interface of HgMgS (18.75% Hg) with In₀.₁₂₅Al₀.₆₂₅Ga₀.₂₅As₀.₃₇₅Sb₀.₆₂₅, (001) orientation, at the in-plane lattice constant of In₀.₂₅Al₀.₇₅P by ML-HSE06 + SOC → predicted first layer's gap 3.0 eV
interface of GaAsSb (25% Sb) with In₀.₃₇₅Al₀.₄₃₇₅Ga₀.₁₈₇₅P, (001) orientation, at the in-plane lattice constant of GaAs by ML-HSE06 + SOC → predicted first layer's gap 0.9 eV
interface of In₀.₇₅Al₀.₁₈₇₅Ga₀.₀₆₂₅As with In₀.₂₅Al₀.₇₅As₀.₂₅Sb₀.₇₅, (001) orientation, at the in-plane lattice constant of In₀.₁₈₇₅Al₀.₈₁₂₅Sb by ML-HSE06 + SOC → predicted first layer's gap 0.30 eV
interface of In₀.₀₆₂₅Ga₀.₉₃₇₅As₀.₆₂₅P₀.₃₇₅ with GaAsSb (50% Sb), (001) orientation, at the in-plane lattice constant of In₀.₄₃₇₅Al₀.₅₆₂₅As by ML-HSE06 + SOC → predicted first layer's gap 0.9 eV
In0.25Ga0.75As0.125Sb0.875/Al0.9375Ga0.0625Sb on InP(110) by ML-HSE06 + SOC → predicted first layer's gap 0.38 eV
interface of SiGe (31.25% Ge) with MgS, (001) orientation, at the in-plane lattice constant of Zn₀.₉₃₇₅Cd₀.₀₆₂₅Se by ML-HSE06 + SOC → predicted first layer's gap 0.8 eV
interface of In₀.₃₁₂₅Al₀.₄₃₇₅Ga₀.₂₅P with In₀.₂₅Ga₀.₇₅As₀.₃₇₅P₀.₆₂₅, (001) orientation, at the in-plane lattice constant of GaAs by ML-HSE06 + SOC → predicted first layer's gap 2.1 eV
interface of GaAs with Al₀.₀₆₂₅Ga₀.₉₃₇₅As₀.₅₆₂₅Sb₀.₄₃₇₅, (001) orientation, at the in-plane lattice constant of In₀.₂₅Al₀.₇₅As by ML-HSE06 + SOC → predicted first layer's gap 1.0 eV
interface of Al₀.₇₅Ga₀.₂₅As₀.₄₃₇₅P₀.₅₆₂₅ with In₀.₀₆₂₅Al₀.₉₃₇₅As₀.₁₈₇₅P₀.₈₁₂₅, (110) orientation, at the in-plane lattice constant of Ge₀.₉Sn₀.₁ by ML-HSE06 + SOC → predicted first layer's gap 1.8 eV
interface of In₀.₁₂₅Al₀.₅Ga₀.₃₇₅P with InGaP (31.25% In), (001) orientation, at the in-plane lattice constant of GaAs by ML-HSE06 + SOC → predicted first layer's gap 1.9 eV
interface of AlGaN (43.75% Al) with In₀.₀₆₂₅Al₀.₆₂₅Ga₀.₃₁₂₅N, (0001) orientation, at the in-plane lattice constant of GaN by ML-HSE06 + SOC → predicted first layer's gap 4.0 eV
interface of In₀.₉₃₇₅Al₀.₀₆₂₅As₀.₈₇₅Sb₀.₁₂₅ with GaAsSb (87.5% Sb), (001) orientation, at the in-plane lattice constant of GaSb by ML-HSE06 + SOC → predicted first layer's gap 0.22 eV